Rough figures, taken from calculations and perturbed at random.

In approximate HSE06, the (2+/+) double donor level below the conduction band associated with a vacancy of Ca next to interstitial F in CaF2 (Fm-3m) (remark: the host may rearrange around v_Ca–F_i(+2); the host may rearrange around v_Ca–F_i(+1)) is 9.17 eV.
Entry for the $\mathrm{Fe_{Ga}}$–$\mathrm{F_{i}}$ pair in alpha-gallium(III) nitride (remark: Fe_Ga–F_i(+1) can rearrange into a lower defect; Fe_Ga–F_i can rearrange into a lower defect): approximate HSE06 (+/0) donor level below the conduction band = about 3.01 eV.
For the (2+/+) double donor level below the conduction band for the $\mathrm{Al_{Si}}$–$\mathrm{V_{O}}$ pair in hafnon (hafnium orthosilicate), the approximate HSE06 value is about 7.1 eV.
For the $\mathrm{N_{O}}$–$\mathrm{N_{O}}$ pair in monoclinic hafnium dioxide, approximate HSE06 gives the (4+/3+) transition level below the conduction band as 4.58 eV.
For a system consisting of the $\mathrm{Ge_{Y}}$–$\mathrm{V_{Y}}$ pair in C-type yttrium(III) oxide (remark: Ge_Y–v_Y(+2) can rearrange into a lower defect; the host may rearrange around Ge_Y–v_Y(+2); a lower state of Ge_Y–v_Y(+2) may be missing; the host may rearrange around Ge_Y–v_Y(+1)), the approximate HSE06 (2+/+) double donor level below the conduction band is about 4.83 eV.
For the (-/2-) double acceptor level below the conduction band for Ge on Y's site next to Hf on Y's site in cubic Y2O3 (Ia-3), the approximate HSE06 value is about 0.70 eV.
In the case of Sc on Ga's site next to a vacancy of N in wurtzite GaN (P63mc), the (2+/+) double donor level below the conduction band from approximate HSE06 is about 2.85 eV.
The (0/2-) transition level below the conduction band for $\mathrm{V_{O}}$ in hexagonal lanthanum(III) oxide, according to approximate HSE06, is about 0.3 eV.
The predicted (3+/2+) triple donor level below the conduction band for the $\mathrm{Ga_{Al}}$–$\mathrm{N_{i}}$ pair in 2H-aluminium nitride, using approximate HSE06, is about 5.93 eV.
Based on approximate HSE06, the (0/-) acceptor level below the conduction band for the $\mathrm{Mn_{Ga}}$–$\mathrm{V_{N}}$ pair in wurtzite gallium(III) nitride (P6$_3$mc) is estimated at 0.0 eV.
The approximate HSE06 functional places the (0/-) acceptor level below the conduction band for the $\mathrm{Si_{Hf}}$–$\mathrm{V_{Zr}}$ pair in monoclinic HfZrO$_4$ (hafnium zirconate) (Pc, chemically ordered alloy) (remark: Si_Hf–v_Zr(0) can rearrange into a lower defect; the host may rearrange around Si_Hf–v_Zr(0); the host may rearrange around Si_Hf–v_Zr(-1); Si_Hf–v_Zr can rearrange into a lower defect) at 4.65 eV.
At the approximate HSE06 level, the (2+/0) transition level below the conduction band for the $\mathrm{Mg_{Hf}}$–$\mathrm{W_{Hf}}$ pair in monoclinic hafnium dioxide (P2$_1$/c) (remark: the host may rearrange around Mg_Hf–W_Hf(+2)) is about 4.64 eV.
For $\mathrm{O_{N}}$ in w-aluminium nitride, approximate HSE06 gives the (+/-) transition level below the conduction band as about 0.41 eV.
For the $\mathrm{Cl_{C}}$–$\mathrm{P_{C}}$ pair in 4H-carborundum, approximate HSE06 gives the (+/0) donor level below the conduction band as 0.47 eV.
When the $\mathrm{Al_{Hf}}$–$\mathrm{Al_{Hf}}$ pair in polar orthorhombic hafnium dioxide (Pca2$_1$) (remark: the host may rearrange around Al_Hf–Al_Hf(0)) is treated with approximate HSE06, the (0/2-) transition level below the conduction band is about 4.30 eV.
For the $\mathrm{B_{C}}$–$\mathrm{S_{C}}$ pair in 4H-carborundum, the approximate HSE06 (+/0) donor level below the conduction band is about 0.20 eV.
System: Ga on Al's site next to N on O's site in alpha-Al2O3 (R-3c); functional: approximate HSE06; (0/-) acceptor level below the conduction band: 5.80 eV.
